crystalline TiPdC2 on amorphous SiO2; ML-r2SCAN meta-GGA (remark: a learned potential made the glass); work per unit area to separate the interface without relaxation: 0.72 J m⁻²
Sr4Mn3Ni2S4O16 [P-1], at 300 K; ML-r2SCAN+U; κ_lat without phonon-isotope scattering: 1.38 W/m-K
Kr [P63/mmc]; ML-r2SCAN meta-GGA; bulk modulus K: 8.0 GPa
Ca8Be3ZnAs4P4 [P21/c], (100) surface; ML-r2SCAN+rVV10; surface energy γ: 0.89 J m⁻²
CdMg2O3 [Immm, #71]; ML-r2SCAN meta-GGA; heat of formation: -2.31 eV/atom
Ba6La2YCu15S18 [C2/m]; ML-r2SCAN+rVV10; conduction-band effective mass: 0.85 m_e
Ac2O4 [C2/m, #12]; ML-r2SCAN meta-GGA (remark: without LO-TO splitting); highest-frequency Γ mode without LO–TO splitting: 834 cm⁻¹
CuPd(110) deposited on BaO-terminated BaTiO3(001); ML-r2SCAN+rVV10 with HSE06 band edges; Schottky barrier Φ_n: 1.97 eV
AlAgTe2 [P-4m2, #115]; ML-r2SCAN meta-GGA; r2SCAN high-frequency relative permittivity: 7.68
amorphous 39.9In2O3-28SnO2-25.2SrO-7HfO2 (mol%); ML-r2SCAN+rVV10 (remark: a learned potential made the glass); formation energy: -2.10 eV/atom
Nb16PbCa7O32 [Cm, #8]; ML-r2SCANh; estimated electronic band gap: 1.66 eV
GdPa2Cl [R-3m, #166]; ML-r2SCAN+rVV10; heat of formation: -0.66 eV/atom